These calculated values have been blurred a little, so none is exact

| Compound | Symmetry | System | Theory | Distance of the 0/-2 level below the conduction band [eV] |
|---|---|---|---|---|
| HfO2 | Pca21 | single H interstitial next to one H atom in an interstitial position | approximate HSE06 | 1.75 |